crystal & space group & theory & electron-phonon resistivity at 300 K [μΩ-cm] \\
\hline
ZrRh3B & Pm-3m & ML-PBEsol & 27.0 \\
Ba$_{4}$AgIn$_{2}$ & I4/mmm, #139 & ML-PBEsol+SOC & 109 \\